Estimates from a network trained on simulations for real and hypothetical materials:

Calculations on the TiGe₂/6H-SiC(000-1) interface with ML-r2SCAN with HSE06 band edges (remark: this method failed a lab check) yield a Schottky barrier Φn of 1.0 eV.

With ML-hybrid DFT (HSE06), we obtain for Pr4Sc4GaAl7O24 (I41/a) an electronic dielectric constant of 3.7.

Calculations on La₃O₆Pd (P-3) with ML-r2SCAN, quasi-harmonic to first order yield an αV/3 at 300 K (r2SCAN) of 9 ppm/K.

Calculations on the Re(10-10)–TiS₃ monolayer interface with ML-r2SCAN+rVV10 with HSE06 band edges (remark: this method failed a lab check) yield a Schottky barrier Φn of 0.1 eV.

With ML-hybrid DFT (HSE06), we obtain for Ge₄₀Si₄₀As₈S₁₂ glass (remark: a learned potential made the glass) a predicted electronic gap not counting tail states of 1.8 eV.

Calculations on Ga(010) on IrO₂(101) with ML-r2SCAN+rVV10 (remark: this method failed a lab check) yield a work of separation of 2.6 J/m².

With ML-r2SCAN+rVV10, we obtain for the NbC(100)–BiOBr monolayer interface an unrelaxed work of separation W_sep of 0.5 J/m².

Calculations on KMg₂PSe (Pnma) with ML-HSE06+D3 yield a formation enthalpy of -1.1 eV per atom.

With ML-r2SCAN+rVV10, we obtain for neodymium tritelluride (Cmcm) a formation enthalpy of -1.2 eV per atom.

Calculations on 78SiO₂·9.9B₂O₃·12.1SrO glass with ML-r2SCAN+rVV10 (remark: a learned potential made the glass) yield a density of 2.5 g/cc.

With ML-RPBE, we obtain for the (041) facet of Cr₇N₃ (Cmcm) a DFT-RPBE OH adsorption energy of -1.2 eV.

Calculations on Ge/Al0.3125Ga0.6875As on In0.125Al0.875As(001) with ML-HSE06 + SOC (remark: this method failed a lab check) yield a VBM of Ge relative to Al₀.₃₁₂₅Ga₀.₆₈₇₅As of 0.8 eV.

Calculations on the (10-11) facet of Au₃Ba₁₀Ca₂Zn (R3) with ML-r2SCAN+rVV10 yield a work function of 2.5 eV.

Calculations on In0.5625Al0.4375P/Al0.8125Ga0.1875As0.875P0.125 on GaAs(001) with ML-HSE06 + SOC (remark: this method failed a lab check) yield a VBM of In₀.₅₆₂₅Al₀.₄₃₇₅P relative to Al₀.₈₁₂₅Ga₀.₁₈₇₅As₀.₈₇₅P₀.₁₂₅ of -0.2 eV.

Calculations on the (010) surface of Nb2NiS5 (C2/m) with ML-DFT (r2SCAN) yield a work function of 5.5 eV.

With ML-DFT (r2SCAN), we obtain for As₂PdU (P4/nmm) a predicted energy band gap of 0.0 eV.